Values estimated by a neural network for real and hypothetical materials (not first-principles results).

ML-r²SCAN with HSE06 band edges run on CuSr2O2Br in R-3m, interstitial Al (Al_i), in the growth that favours it most (remark: further charges may be stable) finished: ΔHf (EF = E_VBM + Eg/2) = 5.91 eV
ML-r²SCAN with HSE06 band edges run on InSbO4 in Pn-3, Sb-on-In antisite defect (SbIn), in the growth that favours it most (remark: further charges may be stable) finished: ΔHf (EF = E_VBM + Eg/2) = -2.17 eV
ML-r²SCAN+rVV10 with HSE06 band edges run on CaCl2·6H2O in P321, H vacancy, in the growth that favours it most (remark: further charges may be stable) finished: ΔHf (EF = E_VBM + Eg/2) = 0.52 eV
ML-r²SCAN with HSE06 band edges run on InY3O6 in R-3, Y monovacancy (VY), in the growth that favours it most (remark: further charges may be stable) finished: ΔHf (EF = E_VBM + Eg/2) = 3.12 eV
an ML model of the study of a defect (r²SCAN+rVV10, against HSE06's band edges, with one trapped carrier's self-interaction removed) run on Zn2Hg2TeSe3 in C2, Ca incorporated on the Hg sublattice (CaHg) (remark: further charges may be stable) finished: E_form (mid-gap Fermi level, growth conditions favoring the defect) = 0.90 eV
an ML model of the study of a defect (r²SCAN, against HSE06's band edges) run on In4AsP3 in Amm2, Y incorporated on the In sublattice (YIn) (remark: further charges may be stable) finished: E_form (mid-gap Fermi level, growth conditions favoring the defect) = 1.66 eV
ML-r²SCAN with HSE06 band edges run on BiYSe3 in P63cm, Zr incorporated on the Bi sublattice (ZrBi), in the growth that favours it most (remark: further charges may be stable) finished: ΔHf (EF = E_VBM + Eg/2) = 0.42 eV
an ML model of the study of a defect (r²SCAN+rVV10, against HSE06's band edges) run on C4O8N8Cl4 in P21/c, N monovacancy (VN) (remark: further charges may be stable) finished: E_form (mid-gap Fermi level, growth conditions favoring the defect) = 1.61 eV
an ML model of the study of a defect (r²SCAN, against HSE06's band edges) run on Sn3In4O12 in P-1, Ni incorporated on the In sublattice (NiIn) (remark: further charges may be stable) finished: E_form (mid-gap Fermi level, growth conditions favoring the defect) = 1.03 eV
ML-r²SCAN+rVV10 with HSE06 band edges run on Tm2CaTe4 in P2/m, Te monovacancy (VTe), in the growth that favours it most (remark: further charges may be stable) finished: ΔHf (EF = E_VBM + Eg/2) = 1.24 eV
ML-r²SCAN with HSE06 band edges run on CsTaTl2O6 in C2/m, Hf on Ta's site, in the growth that favours it most (remark: further charges may be stable) finished: ΔHf (EF = E_VBM + Eg/2) = 0.97 eV
ML-r²SCAN with HSE06 band edges run on CsZn4As2P in P4/mmm, Li on Zn's site, in the growth that favours it most (remark: further charges may be stable) finished: ΔHf (EF = E_VBM + Eg/2) = 0.03 eV
ML-r²SCAN with HSE06 band edges run on SrRb2P4O12 in I-4, O monovacancy (VO), in the growth that favours it most (remark: further charges may be stable) finished: ΔHf (EF = E_VBM + Eg/2) = 0.97 eV
ML-r²SCAN+rVV10 with HSE06 band edges run on Ga2Te3 in Cc, Co incorporated on the Ga sublattice (CoGa), in the growth that favours it most (remark: further charges may be stable) finished: ΔHf (EF = E_VBM + Eg/2) = 0.33 eV
an ML model of the study of a defect (r²SCAN+rVV10, against HSE06's band edges) run on Sn2Pt2SeS in P21, interstitial H (H_i) (remark: further charges may be stable) finished: E_form (mid-gap Fermi level, growth conditions favoring the defect) = 1.24 eV
ML-r²SCAN with HSE06 band edges run on BiAgBa2S4 in Fmm2, Bi-on-Ba antisite defect (BiBa), in the growth that favours it most (remark: further charges may be stable) finished: ΔHf (EF = E_VBM + Eg/2) = 0.28 eV
an ML model of the study of a defect (r²SCAN, against HSE06's band edges) run on Si in Fd-3m, interstitial Cu (Cu_i) (remark: further charges may be stable) finished: E_form (mid-gap Fermi level, growth conditions favoring the defect) = 1.46 eV
an ML model of the study of a defect (r²SCAN+rVV10, against HSE06's band edges) run on CoSbS3 in R-3, interstitial P (P_i) (remark: further charges may be stable) finished: E_form (mid-gap Fermi level, growth conditions favoring the defect) = 2.01 eV
ML-r²SCAN with HSE06 band edges run on Sr2CaWO6 in P21/c, Nd on Ca's site, in the growth that favours it most (remark: further charges may be stable) finished: ΔHf (EF = E_VBM + Eg/2) = -1.24 eV
ML-r²SCAN with HSE06 band edges run on LuNbO4 in Pnc2, O vacancy, in the growth that favours it most (remark: further charges may be stable) finished: ΔHf (EF = E_VBM + Eg/2) = -0.30 eV
an ML model of the study of a defect (r²SCAN+rVV10, against HSE06's band edges, with one trapped carrier's self-interaction removed) run on Pb2BaTeSe2 in P-3m1, Bi incorporated on the Pb sublattice (BiPb) (remark: further charges may be stable) finished: E_form (mid-gap Fermi level, growth conditions favoring the defect) = 0.09 eV
an ML model of the study of a defect (r²SCAN, against HSE06's band edges, with one trapped carrier's self-interaction removed) run on orthorhombic AlKO2, Zr incorporated on the Al sublattice (ZrAl) (remark: further charges may be stable) finished: E_form (mid-gap Fermi level, growth conditions favoring the defect) = 0.05 eV
ML-r²SCAN+rVV10 with HSE06 band edges run on Ca3P2 in Pnma, Ca-on-P antisite defect (CaP), in the growth that favours it most (remark: further charges may be stable) finished: ΔHf (EF = E_VBM + Eg/2) = 2.28 eV
ML-r²SCAN with HSE06 band edges run on V2Sr2O7 in C2/m, interstitial Cu (Cu_i), in the growth that favours it most (remark: further charges may be stable) finished: ΔHf (EF = E_VBM + Eg/2) = 0.80 eV
an ML model of the study of a defect (r²SCAN, against HSE06's band edges) run on ZnMg4O5 in C2/m, interstitial C (C_i) (remark: further charges may be stable) finished: E_form (mid-gap Fermi level, growth conditions favoring the defect) = 7.11 eV
ML-r²SCAN with HSE06 band edges run on YPO4 in I41/amd, N on O's site, in the growth that favours it most (remark: further charges may be stable) finished: ΔHf (EF = E_VBM + Eg/2) = 1.20 eV
ML-r²SCAN with HSE06 band edges run on ScAuO3 in R-3c, O monovacancy (VO), in the growth that favours it most (remark: further charges may be stable) finished: ΔHf (EF = E_VBM + Eg/2) = 2.23 eV
an ML model of the study of a defect (r²SCAN, against HSE06's band edges) run on Bi3Ac3Ba6Te5O10 in P4/mmm, interstitial O (O_i) (remark: further charges may be stable) finished: E_form (mid-gap Fermi level, growth conditions favoring the defect) = 0.73 eV
an ML model of the study of a defect (r²SCAN, against HSE06's band edges, with one trapped carrier's self-interaction removed) run on KN2H6Br in C2/c, Pb incorporated on the Br sublattice (PbBr) (remark: further charges may be stable) finished: E_form (mid-gap Fermi level, growth conditions favoring the defect) = 2.30 eV
ML-r²SCAN with HSE06 band edges run on BeMgGe2P4 in I-4, P monovacancy (VP), in the growth that favours it most (remark: further charges may be stable) finished: ΔHf (EF = E_VBM + Eg/2) = 1.94 eV
ML-r²SCAN with HSE06 band edges run on Al2Sr3N4 in C2/c, Al monovacancy (VAl), in the growth that favours it most (remark: further charges may be stable) finished: ΔHf (EF = E_VBM + Eg/2) = 3.60 eV
ML-r²SCAN with HSE06 band edges run on FeRbO2 in R-3m, Rb monovacancy (VRb), in the growth that favours it most (remark: further charges may be stable) finished: ΔHf (EF = E_VBM + Eg/2) = 0.12 eV